Rough figures, taken from calculations and perturbed at random.

Based on approximate r²SCAN, the solute-vacancy binding energy (positive if they attract) for diffusion of the Nb(Al)-V(Al) complex in aluminium is estimated at about 0.1 eV.
With the approximate r²SCAN functional, the solute-vacancy binding energy (positive if they attract) for diffusion of the Si(Ni)-V(Ni) complex in nickel works out to 0.1 eV.
Our approximate r²SCAN estimate of the solute-vacancy binding energy (positive if they attract) for diffusion of the Mg(Cu)-V(Cu) complex in copper is about 0.1 eV.
The entry for diffusion of the Re(Ru)-V(Ru) complex in elemental ruthenium records the approximate r²SCAN solute-vacancy binding energy (positive if they attract) as about 0.04 eV.
Within the approximate r²SCAN approximation, the solute-vacancy binding energy (positive if they attract) for diffusion of the Nb(W)-V(W) complex in wolfram takes the value 0.08 eV.
With the approximate r²SCAN functional, the solute-vacancy binding energy (positive if they attract) for Ag migration by the vacancy mechanism in Ta (Im-3m, bcc, on Ta's site, paired with a vacancy of Ta) works out to about 0.2 eV.
Going by approximate r²SCAN, the solute-vacancy binding energy (positive if they attract) for diffusion of the Mn(Ag)-V(Ag) complex in metallic silver should be about 0.1 eV.
The entry for Ni migration by the vacancy mechanism in Ta (Im-3m, bcc, on Ta's site, paired with a vacancy of Ta) records the approximate r²SCAN solute-vacancy binding energy (positive if they attract) as about 0.32 eV.
